Surrogate-model predictions

{"compound": "InGaZnO4", "space_group": "P2/m", "system": "Ba_Ga substitution paired with tin on the indium site, an ordered alloy", "method": "ML-estimated HSE06", "remark": "shallow levels aren't counted", "ε(+2/+1) measured down from the conduction band edge [eV]": 2.46}
{"compound": "β-Ga2O3", "space_group": "C2/m", "system": "niobium replacing a gallium atom beside hafnium on the gallium site", "method": "ML-predicted HSE06", "remark": "shallow levels aren't counted", "energy of the +2/+1 transition below the conduction band bottom [eV]": 1.01}
{"compound": "2H-WS2", "system": "C occupying one W site and an extra F atom between lattice sites side by side", "method": "surrogate HSE06", "remark": "shallow levels aren't counted", "depth of the -2/-3 level below the CBM [eV]": 0}
{"compound": "bixbyite In2O3", "system": "Ba_In-Be_In complex", "method": "surrogate HSE06", "remark": "shallow levels aren't counted", "+1/0 transition level relative to the CBM (downward) [eV]": 1.83}